rubidium selenide (Rb$_{2}$Se$_{3}$) (No. 36) was studied in ML-r²SCAN, where its high-frequency dielectric constant ε$_{∞}$ (r2SCAN) equals 4.97. Within ML-HSE, SrCr(AsO$_{4}$)$_{2}$ (No. 12) is found to have a high-frequency relative permittivity of 3.72. Within ML-r²SCAN and r²SCAN+rVV10, Mg2Nb2O7 (P2/m) is found to have a high-frequency relative permittivity of 3.85. Within ML-r²SCAN, MgSi5C5 (P3m1) is found to have a high-frequency dielectric constant ε$_{∞}$ (r2SCAN) of 7.02. molybdenyl nitrate (MoO$_{2}$(NO$_{3}$)$_{2}$) (No. 14) was studied in ML-r²SCAN and r²SCAN+rVV10, where its high-frequency relative permittivity equals 2.82. Within ML-r²SCAN, CsBiOTe (No. 129) is found to have a high-frequency dielectric constant ε$_{∞}$ (r2SCAN) of 8.6. gadolinium platinum iron oxide (GdPtFeO$_{5}$) (No. 55) was studied in ML-HSE06, on the structure from r²SCAN, where its electronic contribution to the relative permittivity at the HSE06 level equals 5.67. Within ML-r²SCAN and r²SCAN+rVV10, rubidium samarium copper selenide (RbSm$_{2}$CuSe$_{4}$) (No. 63) is found to have a high-frequency relative permittivity of 6.62. yttrium silver sulfide (YAgS$_{2}$) (No. 10) was studied in ML-r²SCAN and r²SCAN+rVV10, where its high-frequency relative permittivity equals 6.40. Within ML-r²SCAN and r²SCAN+rVV10, Fr3As2Br9 (Ima2) is found to have a high-frequency relative permittivity of 4.35. Within ML-r²SCAN, MgS2O7 (R-3m) is found to have a high-frequency dielectric constant ε$_{∞}$ (r2SCAN) of 2.19. Sr$_{2}$GeTcO$_{6}$ (No. 225) was studied in ML-HSE, where its high-frequency relative permittivity equals 4.83. Within ML-r²SCAN, lithium fluoride (LiF) (No. 194) is found to have a high-frequency relative permittivity of 1.95. Within ML-r²SCAN+U and HSE06, silver cobalt palladium fluoride (Ag$_{2}$CoPdF$_{6}$) (No. 2) is found to have a high-frequency relative permittivity of 3.21. Within ML-r²SCAN, C6H6CuN5 (Pmmn) is found to have a high-frequency dielectric constant ε$_{∞}$ (r2SCAN) of 2.83. magnesium gallium tin oxide (MgGa$_{2}$SnO$_{6}$) (No. 146) was studied in ML-r²SCAN, where its high-frequency dielectric constant ε$_{∞}$ (r2SCAN) equals 3.84.